{"formula": "triclinic CGe2MnTi3 (123)", "sg": "P1, No. 1", "xc": "ML-RPBE", "DFT (RPBE) adsorption energy for H* [eV]": -0.71}
{"formula": "tetragonal BaMg2O8P2", "sg": "I41cd, No. 110", "case": "evaluated at temperature T = 300 K", "xc": "ML-r2SCAN", "lattice contribution to thermal conductivity in the isotopically pure limit [W m⁻¹ K⁻¹]": 2.05}
{"formula": "YNiGe", "sg": "I41md", "xc": "ML-r2SCAN", "modulus of rigidity [GPa]": 44.8}
{"formula": "hexagonal AlLa3Te7Zn", "sg": "P63, No. 173", "xc": "ML-r2SCAN", "modulus of rigidity [GPa]": 19.3}
{"formula": "rhombohedral HN2Ta", "sg": "R3m, No. 160", "xc": "ML-r2SCAN", "heat of formation [eV atom⁻¹]": -0.85}
{"formula": "amorphous C61Si33H6 (2.462 g/cc)", "xc": "ML-r²SCAN+rVV10", "remark": "a learned potential made the glass", "E [GPa]": 211}
{"formula": "trigonal Al7MnSc18Zn3 (10-11)", "sg": "P-3m1, No. 164", "xc": "ML-r2SCAN", "DFT-r2SCAN CH3 adsorption energy [eV]": -0.43}
{"formula": "rhombohedral CuO2Zn", "sg": "R-3m, No. 166", "xc": "ML-r²SCAN+U", "total (electronic + ionic) dielectric constant": 15.0}